Values estimated by a neural network:

Crystal, Space group, System, Functional, IP [eV]
Cd4RuSe3O8F8, No. 13, (11-1) facet, ML-DFT-r2SCAN, 5.65
AuGeP, No. 9, (010) facet, ML-DFT-r2SCAN, 5.19
BaSrPtTiO6, No. 216, (110) facet, ML-DFT-r2SCAN, 5.72
magnesium tellurite, No. 160, (11-20) facet, ML-DFT-r2SCAN, 6.43
Ba2UO5, No. 15, (100) facet, ML-DFT-r2SCAN, 3.85
Mn7(AsO4)6, No. 2, (001) facet, ML-DFT-r2SCAN, 6.18
InAl2P3, Cmc21, (110) surface, ML-r²SCAN+rVV10, 5.90
Al2GaAs3, No. 12, (31-3) facet, ML-r²SCAN+rVV10, 5.47
SiTeS, No. 14, (100) facet, ML-r²SCAN+rVV10, 5.85
Ge2TeF2, No. 166, (0001) facet, ML-DFT-r2SCAN, 5.21
Ca3HfO5, No. 2, (101) facet, ML-r²SCAN+rVV10, 4.77
Ca2Zn(BO3)2, No. 12, (001) facet, ML-DFT-r2SCAN, 5.18
SrBeSe2, No. 166, (01-11) facet, ML-r²SCAN+rVV10, 5.08
Ba6BiSb2At3, No. 12, (001) facet, ML-r²SCAN+rVV10, 3.27
Na2Zr7N10, P-1, (010) surface, ML-DFT-r2SCAN, 4.05
potassium monogermanide, No. 19, (101) facet, ML-DFT-r2SCAN, 2.32